ML estimates for real and hypothetical materials (not calculations):

ML-r2SCAN+U gives a (20-1)-oriented surface of LiPrP4O12 (C2/c) (from the bulk band edges) (remark: 4f levels left out) an ionization energy of 9.39 eV.
ML-hybrid DFT (HSE06) gives a (22-1)-oriented surface of Ca2P2Se6 (C2) (from the bulk band edges) an ionization energy of 6.36 eV.
ML-hybrid DFT (HSE06) gives a (001)-oriented surface of barium dihydroxide (Pnma) (from the bulk band edges) an ionization energy of 5.96 eV.
ML-hybrid DFT (HSE06) gives a (001)-oriented surface of ordered Mg0.5Hg0.5BeS2 (I-42m) (from the bulk band edges) an ionization energy of 6.46 eV.
ML-DFT (r2SCAN) predicts that a (101)-oriented surface of Ba3Ra3Tl2Cl6F12 (P-1) (from the bulk band edges) has an ionization energy of 7.19 eV.
ML-hybrid DFT (HSE06) gives a (110)-oriented surface of Sc2OS2 (I4_1md) (from the bulk band edges) an ionization energy of 6.25 eV.
ML-hybrid DFT (HSE06) gives a (103)-oriented surface of Ga2Se2S (Immm) (from the bulk band edges) an ionization energy of 6.35 eV.
ML-DFT (r2SCAN) predicts that the (10-1) surface of C17H16O2 (P21) (from the bulk band edges) has an ionization energy of 5.32 eV.
ML-DFT (r2SCAN) predicts that a (001)-oriented surface of Ca4Be7SnC2N6 (P1) (from the bulk band edges) has an ionization energy of 2.67 eV.
ML-DFT (r2SCAN) predicts that a (110)-oriented surface of Na4CuAgAs2 (C2/m) (from the bulk band edges) has an ionization energy of 2.82 eV.
ML-r2SCAN+rVV10 predicts that a (110)-oriented surface of ordered CdTe0.2Se0.8 (I-4) (from the bulk band edges) has an ionization energy of 5.87 eV.
ML-hybrid DFT (HSE06) gives a (010)-oriented surface of KBeScTe3 (Cmcm) (from the bulk band edges) an ionization energy of 3.07 eV.